Values estimated by a neural network for materials that may not exist (not simulated directly)

At the ML-r²SCAN+rVV10 level, the (31-2) surface of Zr2Zn8In3Bi19 (Cm) shows a surface energy of 0.49 J/m2.

According to ML-r²SCAN, a dilute Ni solute in Ta (Im-3m) has a heat of solution from its element of 0.19 eV.

At the ML-r²SCAN+rVV10 level, Mg5OS4 (I-4) shows an estimated band gap of 3.70 eV.

According to ML-PBEsol, Zr2HfC3 (P6/mmm) has a bulk modulus of 239 GPa.

According to ML-r²SCAN with HSE06 band edges, Si on Ga's site in CuGaTeS (Cc) (remark: further charges may be stable) has a transition level above valence band (+1/0) of 1.52 eV.

According to an ML model of a dielectric-dependent hybrid + SOC, β-AlGaO3/β-AlIn0.5Ga0.5O3 on β-Ga2O3(001) (remark: this method failed a lab check) has an electron barrier from the first layer into the second of -0.75 eV.

At the ML-r²SCAN level, a dilute V solute in Co (P63/mmc) shows a heat of solution from its element of -0.38 eV.

According to ML-r²SCAN+rVV10 and HSE06, CaNaRb2Cl5 (Cmcm) has a static permittivity of 6.7.

At the ML-r²SCAN with hybrid band edges level, GaN covered by GaYO3 (remark: a learned potential made the glass; this method failed a lab check) shows an electron barrier of 0.98 eV.

At the ML-r²SCAN+rVV10 level, ScCuCaTe3 (R3m) shows an estimated band gap of 0.38 eV.

At the ML-r²SCAN+rVV10 level, the (110) surface of AgMg2AlS4 (Pmn21) shows an ionization energy of 6.21 eV.

According to ML-r²SCAN+rVV10, the Ba4SbN4 (001) surface (C2) has a work function of 2.14 eV.

According to an ML model of a dielectric-dependent hybrid + SOC, the KNb0.75Sb0.25O3/Ba0.5Pb0.5SnO3 heterojunction grown on SrTiO3(001) (remark: this method failed a lab check) has a hole barrier from the first layer into the second of -0.57 eV.

At the ML-r²SCAN level, the KTlS2O8 (010) surface (P-1) (from the bulk band edges) shows an ionization energy of 8.18 eV.

According to ML-PBEsol + SOC, Pd3S4 (R-3m) has a phonon-limited resistivity at 300 K of 28.6 μΩ cm.

According to ML-HSE06, the (110) surface of Cd2AuInTe4 (I-42m) (from the bulk band edges) has an ionization energy of 5.47 eV.

At the ML-RPBE level, the Sc5AsSe4 (001) surface (I4/m) shows an adsorption energy of CH3 by RPBE of 0.88 eV.

According to ML-r²SCAN, Hf5SiRh4Au6 (Im-3m) has a phonon-limited resistivity at 300 K of 58 μΩ cm.

According to ML-r²SCAN, LaPd2In3 (P6/mmm) has a shear modulus of 41.2 GPa.

According to ML-r²SCAN+rVV10, the CoSe (10-11) surface (P63/mmc) has a surface energy of 0.78 J/m2.

According to ML-r²SCAN, TaCuBa2O6 (C2/m) has a hole mass of 1.55 m_e.

According to ML-r²SCAN, La4O3Br4 (Pmm2) has an energy of formation of -2.98 eV/atom.

According to ML-r²SCAN+rVV10, amorphous germanium barium oxide (Ge0.7Ba0.3O1.7) (remark: a learned potential made the glass) has a density of 4.65 g/cm³.

According to ML-r²SCAN, the SnSc2La2 (110) surface (P4/mbm) has a work function of 2.91 eV.

According to ML-r²SCAN, AlYBa2S5 (P-1) has a static permittivity of 12.1.

According to ML-r²SCAN, RuKF5 (C2/c) has a hole mass of 12.4 m_e.

According to ML-r²SCAN with HSE06 band edges, an oxygen-for-nitrogen substitution in HfSrN2 (R-3m) (remark: further charges may be stable) has a transition level above valence band (+1/0) of 1.16 eV.

At the ML-r²SCAN+U level, MnMg5Cl12 (C2/m) shows a hole mass of 8.5 m_e.

According to ML-r²SCAN, Al7TiF24 (P2/m) has an energy of formation of -3.79 eV/atom.

According to ML-r²SCAN, PtTe3O8 (Ia-3) has an electronic permittivity of 5.40.

At the ML-r²SCAN+rVV10 level, bilayer Ta2NiS6 (remark: this method failed a lab check) shows a work of separation of 0.328 J/m².

According to ML-r²SCAN with HSE06 band edges, ZrB12 on InP(110) (remark: this method failed a lab check) has an electron barrier of 0.08 eV.